ML estimates for known or invented materials:

amorphous Sn84Zn16 oxide
functional: ML-r2SCAN+rVV10
remark: a learned potential made the glass
average distance between bonded atoms: 2.059 Å